Properties predicted by machine learning for materials that may not exist (not calculations).

ML-r2SCAN meta-GGA run on SrCa2Cu2Ge2 (space group R-3m) finished: unscreened plasma energy (minimum over polarisation directions) = 1.66 eV
ML-r2SCAN meta-GGA run on Y₄MgAu₅ (space group P4/mmm, no. 123) finished: unscreened plasma energy (minimum over polarisation directions) = 4.44 eV
ML-r2SCAN meta-GGA run on AgPd4Al6 (space group P-6m2) finished: unscreened plasma energy (minimum over polarisation directions) = 4.85 eV
ML-r2SCAN meta-GGA run on Hf₄IrZn (space group P4/mmm, no. 123) finished: unscreened plasma energy (minimum over polarisation directions) = 2.37 eV
ML-r2SCAN meta-GGA run on Ba₁₂In₆Ga₂Cu₃ (space group R3̄, no. 148) finished: unscreened plasma energy (minimum over polarisation directions) = 1.16 eV
ML-r2SCAN meta-GGA run on Y₅Ti₂Cu (space group I4/mcm, no. 140) finished: unscreened plasma energy (minimum over polarisation directions) = 1.51 eV
ML-r2SCAN meta-GGA run on SrMgSn6 (space group P4/mmm) finished: unscreened plasma energy (minimum over polarisation directions) = 4.88 eV
ML-r2SCAN meta-GGA run on BaSrZn₄ (space group Imm2, no. 44) finished: unscreened plasma energy (minimum over polarisation directions) = 2.99 eV